Estimates for ideal, clean interfaces

{"compound": "P63/m Nb3Se4(11-20) on I4/m Nb5Se4(110)", "method": "ML-r²SCAN+rVV10", "separation work [J m⁻²]": 0.59}